Learned estimates of DFT results for possibly hypothetical materials

Compound, Functional, Remark, Formation energy [eV/atom]
amorphous W68Te32 oxide, ML-r²SCAN+rVV10, a learned potential made the glass, -1.93